Estimated by a model fitted to DFT

With ML-estimated r2SCAN+rVV10, we obtain for a tetragonal TiAl3(001)/orthorhombic ZnGeN2(010) stack (remark: this method failed a lab check: work of separation) an ideal work of separation of 3.1 J/m².
Calculations on a cubic CuBr(110)/orthorhombic LiC(101) stack with ML-estimated r2SCAN+rVV10 yield an ideal work of separation of 0.3 J/m².